Estimates for ideal, clean interfaces

estimated r²SCAN+rVV10 predicts that tetragonal Nb4O5(101) on top of orthorhombic copper monotelluride (001) has a separation work of 1.33 J m⁻².
estimated r²SCAN+rVV10 predicts that cubic TbNiSb(110) on top of rhombohedral KNdTe2(10-14) has a separation work of 0.89 J m⁻².
estimated r²SCAN+rVV10 predicts that C15 PrMg2(111) on top of MAX-phase V2GaC(0001) has a separation work of 2.87 J m⁻².
estimated r²SCAN+rVV10 predicts that tetragonal molybdenum disilicide (110) on top of rhombohedral molybdenum disulfide (0001) (remark: this method failed a lab check: work of separation) has a separation work of 0.72 J m⁻².